To the reader: each result here is what a machine-learned model estimates the named functional would give, not a calculation or measurement. Some random noise has been added.

Density functional theory with ML-estimated r2SCAN+rVV10 puts the relaxed separation work (lower of the values for leaving the impurity on the film or on the substrate) for shcherbinaite-type V2O5(001) covered first with 5.7 atoms/nm² of S and then with Cu(001) (remark: this method failed a lab check: a work of adhesion's change between two substrates) at about 0.4 J/m2.
ML-estimated r2SCAN puts the work of separation after relaxation for an interface holding a sheet density of 1.3e15 P atoms per cm² between Tl(0001) and HfO2(210) (polar orthorhombic hafnia structure) (remark: not checked against measurements) at 0.5 J/m².
Entry for the interface between CuAu(101) and 4H-type SiC(11-20) containing F impurities at 1.4e15 cm⁻² (remark: this method failed its lab check): ML-estimated r2SCAN+rVV10 impurity-modified work of separation = 0.4 J/m2.
The ML-estimated r2SCAN prediction for the relaxed separation work of Ta2O5(100) (B-type pentoxide structure) coated with Ta(110), with N at 8.7 atoms per nm² at the boundary (remark: not checked against measurements) is 1.5 J/m2.
Within ML-estimated r2SCAN, the work of separation (relaxed, with the impurity staying on whichever surface gives the lower energy) for Pt(001)/ZrO2(001) (tetragonal zirconia structure) with 12.4 atoms of Mg per square nanometre between film and substrate (remark: not checked against measurements) comes to 1.4 J/m².
For Nb(110) deposited over F at an areal density of 7.5 nm^-2 on B-ended CuAl2-type Ta2B(001) (remark: not checked against measurements), the relaxed work of separation (impurity left on the energetically preferred surface) at the ML-estimated r2SCAN level of theory is 0.8 J/m2.
The relaxed work of adhesion that ML-estimated r2SCAN+rVV10 assigns to the Zn(0001)-on-C-ended tungsten carbide-type WC(0001) interface carrying H at a dose of 1.4e15 cm^-2 (remark: this method has passed no lab check, and failed one on pairs that react) is 0.4 J/m².
For a system consisting of Cr(110) on Ta2C(01-12) (anti-CdI2 structure) with 7.4 H atoms per square nanometre trapped beneath the film (remark: this method has passed no lab check, and failed one on pairs that react), the ML-estimated r2SCAN+rVV10 work of separation after relaxation is 2.93 J/m².
Turning to a layer of Au(001) on a substrate of IrO2(110) (rutile structure) with H impurities at 1.3e15 cm⁻² sandwiched between them (remark: not checked against measurements), the ML-estimated r2SCAN work of separation (relaxed, with the impurity staying on whichever surface gives the lower energy) amounts to about 0.0 J/m².
ML-estimated r2SCAN predicts the relaxed work of separation (cost per unit area of detaching the film, with the impurity on the more favourable face) for an interface holding 9.2 atoms of Mg per square nanometre between CuPd(110) and YF3(001) (β-YF3 structure) (remark: not checked against measurements) to be about 0.8 J/m2.
Within ML-estimated r2SCAN, the relaxed interfacial work of separation for TiN(001) bonded to M′-fergusonite-type YTaO4(010) with 8.7e14 Cr atoms per square centimetre in between (remark: not checked against measurements) comes to about 1.3 J/m².
Method: ML-estimated r2SCAN+rVV10; property: separation energy per unit area (after relaxation, impurity kept on the side that minimizes the energy); structure: the Ir(001)/Pd2Si(10-11) (Fe2P structure) interface after the addition of 10.2 atoms/nm² of N (remark: this method has passed no lab check, and failed one on pairs that react); value: about 2.1 J/m2.
Result for the Ag(001)/SrMoO3(110) (cubic perovskite structure) interface with a sheet density of 1.1e15 F atoms per cm² (remark: not checked against measurements), ML-estimated r2SCAN level, relaxed separation work: 0.6 J/m2.
The ML-estimated r2SCAN+rVV10 number for the work of separation (relaxed separated slabs minus the joined interface, per unit area, with the impurity on its preferred side) of the Au(001)/rock salt-type NaF(001) boundary decorated with 1.1e15 atoms/cm² of C (remark: this method failed a lab check: a work of adhesion's change between two substrates) is 0.3 J/m².
When the La(111)/CrB-type VB(101) interface after the addition of 3.9e14 atoms/cm² of Cl (remark: not checked against measurements) is treated with ML-estimated r2SCAN, the work of separation is 1.9 J/m².
Within the ML-estimated r2SCAN approximation, the relaxed work of separation (impurity left on the energetically preferred surface) for Co(0001) in contact with MoSi2(001) (molybdenum disilicide structure) across an interface containing 13.0 C atoms per square nanometre (remark: not checked against measurements) takes the value about 2.1 J/m².
The predicted separation energy per unit area (after relaxation, impurity kept on the side that minimizes the energy) for the La(111)/B-ended CuAl2-type Ta2B(001) interface after the addition of an amount of Cl equivalent to 1.50 ML (remark: not checked against measurements), using ML-estimated r2SCAN, is 1.7 J/m².
In this work, the work of separation (relaxed, with the impurity staying on whichever surface gives the lower energy) for the interface between Sn(100) and HfSi(210) (FeB structure) containing Cl at a dose of 4.7e14 cm^-2 (remark: this method has passed no lab check, and failed one on pairs that react) at the ML-estimated r2SCAN+rVV10 level is 0.6 J/m².
